Machine-learning estimates, not calculations

1. tetragonal NbAs(001)/orthorhombic Ni2Si(001) interface: ML-estimated r2SCAN+rVV10 ideal work of separation (W_sep) 4.5 J/m²
2. HfO2(110) (polar orthorhombic hafnia structure)–Cu(111) interface: ML-estimated r2SCAN+rVV10 (remark: this method failed a lab check: a work of adhesion's change between two substrates) separation work 1.4 J/m²
3. Li2CO3(001) (zabuyelite type)–Au(001) interface: ML-estimated r2SCAN+rVV10 (remark: this method failed a lab check: a work of adhesion's change between two substrates) separation work 0.5 J/m²
4. monoclinic V2O5(001)/hexagonal WSe2(0001) interface: ML-estimated r2SCAN+rVV10 ideal work of separation (W_sep) 0.2 J/m²
5. body-centered cubic Mo(110)/cubic AgBr(100) interface: ML-estimated r2SCAN+rVV10 (remark: this method failed a lab check: work of separation) ideal work of separation (W_sep) 1.8 J/m²
6. orthorhombic ScSi(001)/tetragonal Ti3Ge(110) interface: ML-estimated r2SCAN+rVV10 ideal work of separation (W_sep) 2.4 J/m²
7. cubic ZrMo2(110)/hexagonal AlB2(0001) interface: ML-estimated r2SCAN+rVV10 ideal work of separation (W_sep) 4.6 J/m²
8. Immm V3B4(001) on Fm-3m Fe3Al(111): ML-estimated r2SCAN+rVV10 ideal work of separation (W_sep) 5.4 J/m²
9. P-3m1 MgBr2(0001) on P-3m1 MgO2H2(0001): ML-estimated r2SCAN+rVV10 ideal work of separation (W_sep) 0.2 J/m²
10. tetragonal MnIr(110)/cubic BaSnO3(100) interface: ML-estimated r2SCAN+rVV10 (remark: this method failed a lab check: work of separation) ideal work of separation (W_sep) 2.4 J/m²
11. Ga-terminated Ti2GaC(0001) (211 MAX type)–Ni(111) interface: ML-estimated r2SCAN+rVV10 (remark: this method has passed no lab check, and failed one on pairs that react) separation work 4.3 J/m²
12. I4/mmm Pa(110) on P-3m1 SrZn2As2(0001): ML-estimated r2SCAN+rVV10 (remark: this method failed a lab check: work of separation) ideal work of separation (W_sep) 2.3 J/m²